Every entry in this file is a machine-learned estimate of what the listed functional would return, not a calculated or measured result. Some random noise has been added.

The table lists the estimated HSE06 binding energy of the complex for neutral defects (> 0 is attractive) for a complex of tellurium incorporated on the nitrogen sublattice and interstitial iron (Te<sub>N</sub>–Fe<sub>i</sub>) in wurtzite aluminum nitride (P6<sub>3</sub>mc, hexagonal) as 0.4 eV.
Note on one manganese atom in an interstitial position added to the Al2V complex in silicon (remark: all defects neutral): incremental interstitial binding energy with estimated HSE06 is 2.7 eV.
We report the estimated HSE06 E_bind (positive if bound) for neutral defects for the Cr_i–Ge_Ti pair in rutile (TiO2) as 0.57 eV.
At the estimated HSE06 level, the binding energy (positive if they attract) (between neutral defects) for P on a lattice site neighboring vanadium on a lattice site in Ge is 1.3 eV.
For an extra molybdenum atom between lattice sites where Ni2In (relaxed from COD 7063465) meets Ge(110) (remark: an idealized interface), we find the estimated r2SCAN segregation energy (minimum dopant energy over interface sites minus its energy within the semiconductor) to be -2.5 eV.
For a system consisting of the As_{C}–O_{i} pair in 3C-silicon carbide, the estimated HSE06 association energy for neutral defects (energy cost of separating the pair) is 1.3 eV.
The estimated HSE06 number for the incremental binding energy (separate cluster and interstitial minus the combined complex, all neutral) of the platinum interstitial added to a dopant-vacancy complex of composition Zn3V in α-germanium is about 2.8 eV.
Within estimated HSE06, the E_bind (positive means attraction) for neutral pair from neutral constituents for a Cr interstitial defect paired with Ag at a substitutional site (Cr_i–Ag_Si) in Si (silicon) comes to 2.00 eV.
According to estimated r²SCAN+rVV10, the relaxed work of separation (impurity left on the energetically preferred surface) for the Ir(111)-on-Ti-terminated Ti5Si3(10-11) interface carrying fluorine at a coverage of 0.26 ML (remark: this method has passed no lab check, and failed one on pairs that react) equals 3.6 J m⁻².
For tetragonal zirconia-structured ZrO2(001) coated with Ni(111), with 9.0 atoms of chromium per square nanometre at the boundary (remark: not checked against measurements), the estimated r2SCAN relaxed work of adhesion is about 2.0 J m⁻².
[estimated HSE06] The association energy (neutral pair from neutral constituents, isolated defects minus complex) for Mn(i)–Al(i) in Ge is 1.3 eV.
Property: complex binding energy (positive if bound) for neutral pair from neutral constituents; system: a nearest-neighbor Ta_i–O_i pair in zinc-blende SiGe (an ordered alloy); estimated HSE06 value: 0.2 eV.
The estimated r²SCAN+rVV10 prediction for the relaxed adhesion energy (work per area to split the interface, minimized over which surface keeps the impurity) of LaScO3(100) covered first with fluorine at a dose of 9.8e14 cm^-2 and then with W(110) (remark: this method failed a lab check: a work of adhesion's change between two substrates) is about 1.81 J m⁻².
